ML estimates for real and hypothetical materials (not calculations)

According to ML-r2SCAN with HSE06 band edges, a hydrogen interstitial in double perovskite Sr2ZnMoO6 in No. 87 (growth conditions giving the lowest defect formation energy) (remark: further charges may be stable) has a formation energy ΔEf with the Fermi level at the center of the bandgap of 0.02 eV.
According to ML-r2SCAN with HSE06 band edges, silicon-site nitrogen in zinc silicon arsenide (ZnSiAs2) in No. 122 (growth conditions giving the lowest defect formation energy) (remark: further charges may be stable) has a formation energy ΔEf with the Fermi level at the center of the bandgap of 3.45 eV.
According to ML-r2SCAN+rVV10 with HSE06 band edges, selenium-site iodine in Sc2GeSe4 in No. 166 (growth conditions giving the lowest defect formation energy) (remark: further charges may be stable) has a formation energy ΔEf with the Fermi level at the center of the bandgap of 1.02 eV.
At the ML-r2SCAN with HSE06 band edges level, As vacancy in AgIn3As2Se2 in P-4m2 (in the growth that favours it most) (remark: further charges may be stable) shows a formation energy ΔEf with the Fermi level at the center of the bandgap of 2.27 eV.
At the ML-r2SCAN+rVV10 with HSE06 band edges level, strontium-site lanthanum in Sr3In2P4 in No. 58 (growth conditions giving the lowest defect formation energy) (remark: further charges may be stable) shows a formation energy ΔEf with the Fermi level at the center of the bandgap of 0.14 eV.
According to ML-r2SCAN with HSE06 band edges, an oxygen vacancy in BaMo4O8(PO4)2 in No. 121 (growth conditions giving the lowest defect formation energy) (remark: further charges may be stable) has a formation energy ΔEf with the Fermi level at the center of the bandgap of 2.11 eV.
According to ML-r2SCAN+rVV10 with HSE06 band edges, mercury-site lithium in ordered Hg0.5Cd0.5Te in No. 33 (growth conditions giving the lowest defect formation energy) (remark: further charges may be stable) has a formation energy ΔEf with the Fermi level at the center of the bandgap of 0.23 eV.
At the ML-r2SCAN with HSE06 band edges level, oxygen-site fluorine in yttrium tantalate (YTaO4) in No. 13 (growth conditions giving the lowest defect formation energy) (remark: further charges may be stable) shows a formation energy ΔEf with the Fermi level at the center of the bandgap of -0.75 eV.
According to ML-r2SCAN with HSE06 band edges, interstitial rubidium in rubidium metaborate (RbBO2) in No. 122 (growth conditions giving the lowest defect formation energy) (remark: further charges may be stable) has a formation energy ΔEf with the Fermi level at the center of the bandgap of 6.28 eV.
At the ML-r2SCAN with HSE06 band edges level, La on Sc's site in SrLaScO4 in Pca21 (in the growth that favours it most) (remark: further charges may be stable) shows a formation energy ΔEf with the Fermi level at the center of the bandgap of 1.33 eV.
At the ML-r2SCAN with HSE06 band edges level, phosphorus-site carbon in beryllium phosphide (Be3P2) in No. 51 (growth conditions giving the lowest defect formation energy) (remark: further charges may be stable) shows a formation energy ΔEf with the Fermi level at the center of the bandgap of 1.21 eV.
According to ML-r2SCAN with HSE06 band edges, interstitial In in AlInO3 in R-3 (in the growth that favours it most) (remark: further charges may be stable) has a formation energy ΔEf with the Fermi level at the center of the bandgap of 2.20 eV.
According to ML-r2SCAN with HSE06 band edges, lanthanum-site magnesium in LaAuO3 in No. 60 (growth conditions giving the lowest defect formation energy) (remark: further charges may be stable) has a formation energy ΔEf with the Fermi level at the center of the bandgap of 1.77 eV.
According to ML-r2SCAN with HSE06 band edges, oxygen-site nitrogen in AuVO4 in No. 141 (growth conditions giving the lowest defect formation energy) (remark: further charges may be stable) has a formation energy ΔEf with the Fermi level at the center of the bandgap of 4.39 eV.
According to ML-r2SCAN with HSE06 band edges, hafnium-site aluminum in strontium hafnium sulfide (SrHfS3) in No. 62 (growth conditions giving the lowest defect formation energy) (remark: further charges may be stable) has a formation energy ΔEf with the Fermi level at the center of the bandgap of 0.83 eV.
At the ML-r2SCAN with HSE06 band edges level, N on O's site in Sr3GeO in Pm-3m (in the growth that favours it most) (remark: further charges may be stable) shows a formation energy ΔEf with the Fermi level at the center of the bandgap of -0.24 eV.
According to ML-r2SCAN with HSE06 band edges, oxygen-site chlorine in Na3SbO3 in No. 217 (growth conditions giving the lowest defect formation energy) (remark: further charges may be stable) has a formation energy ΔEf with the Fermi level at the center of the bandgap of 2.09 eV.
According to ML-r2SCAN with HSE06 band edges, interstitial vanadium in Ba4V2O9 in No. 4 (growth conditions giving the lowest defect formation energy) (remark: further charges may be stable) has a formation energy ΔEf with the Fermi level at the center of the bandgap of 0.42 eV.
At the ML-r2SCAN with HSE06 band edges level, a copper interstitial in AgGaSi2P4 in No. 82 (growth conditions giving the lowest defect formation energy) (remark: further charges may be stable) shows a formation energy ΔEf with the Fermi level at the center of the bandgap of 1.38 eV.
According to ML-r2SCAN with HSE06 band edges, a lead antisite on the barium site in Ba2PbTiO6 in No. 99 (growth conditions giving the lowest defect formation energy) (remark: further charges may be stable) has a formation energy ΔEf with the Fermi level at the center of the bandgap of 0.78 eV.
At the ML model of the study of a defect (r2SCAN, against HSE06's band edges, with one trapped carrier's self-interaction removed) level, zinc-site thallium in Zn3BeSe4 in No. 215 (remark: further charges may be stable) shows a defect formation energy E_f (EF at midgap, most favorable chemical potentials) of 1.11 eV.
According to ML-r2SCAN with HSE06 band edges, a hydrogen interstitial in Ca2Cd4Ge3O12 in No. 62 (growth conditions giving the lowest defect formation energy) (remark: further charges may be stable) has a formation energy ΔEf with the Fermi level at the center of the bandgap of -0.18 eV.
At the ML-r2SCAN with HSE06 band edges level, F on Se's site in CaAm2Si2Se8 in P-1 (in the growth that favours it most) (remark: further charges may be stable) shows a formation energy ΔEf with the Fermi level at the center of the bandgap of 0.83 eV.
According to an ML model of the study of a defect (r2SCAN, against HSE06's band edges), Ni on Al's site in Ga7AlAs8 in F-43m (remark: further charges may be stable) has a defect formation energy E_f (EF at midgap, most favorable chemical potentials) of 1.14 eV.